# A fitted model's guesses

Formula, Symmetry, System, Theory, Remark, Result
Sr2N2S, P42/mmc, sulfur antisite on the nitrogen site, ML-hybrid DFT (HSE06), further charges may be stable, (+1/0) level relative to the valence band maximum 0.79 eV
Li2BaCdTe3, C2/m, (001) surface, ML-DFT (r2SCAN), -, ionization energy 5.04 eV
a-P26Se11Te63, -, -, ML-r2SCAN+rVV10, a learned potential made the glass, energy of formation 0.14 eV atom⁻¹
Gd2Cr3O12, P-1, -, ML-r2SCAN+U+rVV10, -, estimated bandgap 2.57 eV
P-3m1 Sb2Te(0001) on Pbcm TlF(100), -, -, ML-r2SCAN+rVV10 with HSE06 band edges, this method failed a lab check, n-type Schottky barrier height 1.65 eV
amorphous Sb15As9Ga76, -, -, ML-hybrid DFT (HSE06), a learned potential made the glass, estimated E_g excluding tail states 1.70 eV
Pt(001) on NbSi2(11−21) (C40 structure), -, -, ML-r2SCAN+rVV10, this method failed a lab check, interfacial cleavage energy 4.98 J m-2
spinel Rb2HgC4N4, -, "N/Hg site exchange, charge: 0", ML-r2SCAN+rVV10, -, energy cost of swapping two nearby atoms 2.88 eV
Ga5Zn4Mg3PrSr, R3, -, "ML-r2SCAN, quasi-harmonic to first order", -, mean linear thermal expansion coefficient at room temperature from r2SCAN 18.4 10⁻⁶/K
Fm-3m NaCl(100) on P3221 SiO2(01-11), -, -, ML-r2SCAN+rVV10 with HSE06 band edges, -, valence band offset ΔE_v (positive if lower in SiO2) 1.25 eV
CuB2O4, I-42d, "(110) surface, from the bulk band edges", ML-hybrid DFT (HSE06), -, ionization energy 9.01 eV
CdCu3SbS5, P21, -, ML-r2SCAN+rVV10, -, modulus of rigidity 23.4 GPa
1L-SnS/Ti(0001), -, -, ML-r2SCAN+rVV10, -, work per unit area to rigidly separate the interface 4.99 J m-2
VAl2O4, Pbcm, -, ML-r2SCAN+U, -, estimated bandgap 1.93 eV
V2Ba3O8, R-3m, iron dopant on a vanadium site, ML-r2SCAN with HSE06 band edges, further charges may be stable, (0/-1) level relative to the valence band maximum 2.99 eV
Nb3Th6LaAc2O24, P-1, -, ML-DFT (r2SCAN), -, ion-clamped dielectric constant 4.58
InAlP (In content 56.25%)/Al0.5Ga0.5As0.375Sb0.625 heterojunction on AlAs(001), -, -, ML-HSE06+SOC, this method failed a lab check, conduction band offset ΔE_c (positive if lower in In0.5625Al0.4375P) 0.05 eV
"Cmc21 MoP2(010) on top of F-43m ZnS(100), fit 2", -, -, ML-r2SCAN+rVV10, this method failed a lab check, work of separation (WoS) 0.86 J m-2
SnMgK2Te4, P1, -, ML-r2SCAN+D4, -, estimated bandgap 1.41 eV
Hg3GeTe4 (110), Pm-3m, -, an ML model of the study of adsorption in HSE06 (starting from r2SCAN+rVV10's structures), -, E_ad of S using HSE06 0.45 eV
Ni3BaSi4O12, C2, -, ML-hybrid DFT (HSE06), -, estimated bandgap 5.07 eV
Pt5B2, C2/c, -, ML-DFT-PBEsol, -, bulk modulus 257 GPa
BiS5, Cmcm, -, ML-rev-vdW-DF2, -, formation enthalpy -0.01 eV atom⁻¹
Ag2Ni3Mn3FeZnAs2O24P4, C2, -, ML-DFT (r2SCAN), -, estimated bandgap 1.06 eV
amorphous Ge25Sn67S8, -, -, ML-r2SCAN+rVV10, a learned potential made the glass, Young modulus 50.5 GPa
KCa11Sb6, P4/nmm, (103) surface, ML-r2SCAN+rVV10, -, work function φ 2.80 eV
Cmce LaOS(110)/P42/mnm FeF2(001) stack, -, -, ML-r2SCAN+rVV10 with HSE06 band edges, -, valence band offset ΔE_v (positive if lower in FeF2) 1.02 eV
Ba2CaTeO6, Fm-3m, N on O's site, ML-r2SCAN with HSE06 band edges, further charges may be stable, (+1/0) level relative to the valence band maximum 1.33 eV
Y9Tm3Al2Rh4, Immm, -, ML-DFT (r2SCAN), -, free-carrier plasma frequency 1.92 eV
Hf4CuSi4 on AlGaAs2(110), -, -, ML-r2SCAN with HSE06 band edges, this method failed a lab check, n-type Schottky barrier height 0.75 eV
amorphous SiO2/HfO2 with an oxide layer of 75% Pr and 25% Dy, -, -, ML-DFT (r2SCAN), a learned potential made the glass; this method failed a lab check; the HfO2 is largely crystalline, threshold voltage shift -0.564 V
MnKPO4, P-1, -, ML-hybrid DFT (HSE06), -, ion-clamped dielectric constant 2.47